Machine-learning estimates, not calculations

We ran ML-estimated r2SCAN+rVV10 on R-3m Bi(0001) on Ibam SiS2(010) (remark: this method failed a lab check: work of separation) and found that its separation work is 0.23 J m-2.
When a PdGe(111)/Tc(10-10) stack is calculated with ML-estimated r2SCAN+rVV10, the separation work is 3.77 J m-2.
We ran ML-estimated r2SCAN+rVV10 on a Nb2B3(010)/Ni2Si(101) stack and found that its separation work is 4.4 J m-2.
We ran ML-estimated r2SCAN+rVV10 on a Pt2Ge3(100)/Ag2GeS3(100) stack (remark: this method failed a lab check: work of separation) and found that its separation work is 1.18 J m-2.